Surrogate-model predictions

Formula; Space group; Case; Method; Remark; Result
GaN; -; Lu in interstitial configuration with charge +1, wurtzite; ML-predicted r2SCAN; -; long-range migration barrier 1.8 eV
monoclinic HfO2; -; Na at an interstitial site with the Sc_Hf substitutional defect as its nearest neighbour; surrogate HSE06; -; defect-pair binding energy for Sc_Hf(-1) + Na_i(+1) → Sc_Hf–Na_i(0) 0.53 eV
ZnO; -; Sn_i carrying total charge 0, wurtzite; ML-r2SCAN; -; migration energy 0.89 eV
α-quartz SiO2; -; single Cu interstitial as a nearest neighbour of the Cu interstitial; ML-estimated HSE06; -; binding energy (positive if they attract) (Fermi level at the valence band's top) -2.76 eV
alpha-Al2O3; -; C on Al's site next to interstitial Fe; ML-predicted HSE06; -; stabilization energy of the pair in C_Al(-3) + Fe_i(0) → C_Al–Fe_i(-3) 3.01 eV
bixbyite In2O3; -; B on the In site paired with N substituting for O; ML-estimated HSE06; -; binding energy (positive if they attract) (B_In(0) + N_O(0) → B_In–N_O(0)) 0.59 eV
SiC; P63mc; vacancy-mediated I diffusion, 4H, on Si's site, paired with a vacancy of Si, charge -1; ML-estimated r2SCAN; -; kinetic barrier to long-range diffusion 4.91 eV
La2O3; P-3m1; Br migration by the interstitial mechanism, hexagonal, charge +1; ML-estimated r2SCAN; -; migration energy 1.12 eV
monoclinic ZrO2; -; Re on Zr's site next to a vacancy of Zr; surrogate HSE06; shallow levels aren't counted; ε(-1/-2) above the valence band maximum 3.07 eV
C; Fd-3m; single O atom replacing C as a nearest neighbour of one F atom in place of a host C atom; surrogate HSE06; -; binding energy (positive if they attract) (F_C(-1) + O_C(-1) → F_C–O_C(-2)) 4.51 eV
Si3N4; -; interstitial Zn atom, q = +2, β-phase; surrogate r2SCAN; -; migration barrier 0.03 eV
HfZrO4; Pc; Ta at a Zr site next to a Hf atom at an interstitial site, an ordered alloy; surrogate HSE06; shallow levels aren't counted; thermodynamic +5/+3 level above the valence band 3.61 eV
c-Si; -; nearest-neighbor pair of substitutional Pd on the Si sublattice and Ga at a Si site; ML-estimated HSE06; -; binding energy (attraction positive) for Ga_Si(-1) + Pd_Si(+2) → Ga_Si–Pd_Si(+1) 1.2 eV
wurtzite AlN; -; Na_Al-Y_Al pair; ML-predicted HSE06; -; binding energy (positive if they attract) (Na_Al(+1) + Y_Al(0) → Na_Al–Y_Al(+1)) 0.22 eV
zinc-blende GaAs; -; single W atom replacing Ga in the first coordination shell of substitutional Cu on the Ga site; surrogate HSE06; -; energy lowering upon pairing, Cu_Ga(-1) + W_Ga(+1) → Cu_Ga–W_Ga(0) 0.97 eV
ZnTe; F-43m; Y migration by the vacancy mechanism, zinc-blende, on Zn's site, paired with a vacancy of Zn, charge -1; estimated HSE06; -; migration energy 1.49 eV